Machine-learning estimates, not calculations

ML-predicted r2SCAN+rVV10 predicts that C2/m Pt3Si(10-1) on Cmcm CaAg(001) has a work of separation of 2.66 J/m2.